Surrogate-model predictions for known or invented materials:

Task: estimate the ML-r²SCAN result for La3TbO6 (space group R-3) (remark: without LO-TO splitting).
Answer: highest zone-center phonon frequency 560 cm⁻¹

Q: What does ML-r2SCAN+rVV10 give for RhSbS3 (space group Pnma) (remark: without LO-TO splitting)?
A: The highest zone-center phonon frequency is 372 cm⁻¹.

Q: What does ML-r2SCAN+U give for Na3K2Cu3Ti4O12 (space group C2/m) (remark: without LO-TO splitting)?
A: The highest zone-center phonon frequency is 764 cm⁻¹.

Task: estimate the ML-r2SCAN+rVV10 result for C2H8NBr (space group P21/m) (remark: without LO-TO splitting).
Answer: highest zone-center phonon frequency 3587 cm⁻¹